Approximate values: calculated results with some random noise added.

We consider the Al$_x$Ga$_{1-x}$N (x = 0.25)/In$_x$Ga$_{1-x}$N (x = 0.1875) interface, coherently strained to (0001)-oriented GaN, for which the approximate HSE06+SOC ΔE$_c$ (In$_{0.1875}$Ga$_{0.8125}$N relative to Al$_{0.25}$Ga$_{0.75}$N) is -1.09 eV.
With exchange and correlation described by approximate HSE06+SOC, the ΔE$_c$ (In$_{0.8125}$Al$_{0.1875}$As$_{0.875}$P$_{0.125}$ relative to InP) for the InP/In$_{0.8125}$Al$_{0.1875}$As$_{0.875}$P$_{0.125}$ interface, coherently strained to (001)-oriented InP is about -0.1 eV.
Our approximate dielectric-dependent hybrid+SOC estimate of the ΔE$_c$ (BiInO$_3$ relative to Sr$_{0.5}$Pb$_{0.5}$ZrO$_3$) for the Sr$_x$Pb$_{1-x}$ZrO$_3$ (x = 0.5)/BiInO$_3$ interface, coherently strained to (001)-oriented BiInO$_3$ (remark: this method failed a lab check: barrier for electrons) is -0.77 eV.
We report the approximate HSE06+SOC ΔE$_c$ (Si$_{0.65625}$Ge$_{0.34375}$ relative to Si$_{0.96875}$Sn$_{0.03125}$) for the Si$_{1-x}$Sn$_x$ (x = 0.03125)/Si$_{1-x}$Ge$_x$ (x = 0.34375) interface, coherently strained to (001)-oriented Si as about -0.1 eV.
Density functional theory with approximate HSE06+SOC puts the ΔE$_c$ (In$_{0.4375}$Ga$_{0.5625}$As$_{0.75}$P$_{0.25}$ relative to In$_{0.9375}$Ga$_{0.0625}$As$_{0.875}$P$_{0.125}$) for In0.9375Ga0.0625As0.875P0.125/In0.4375Ga0.5625As0.75P0.25 on InP(001) at about -0.07 eV.
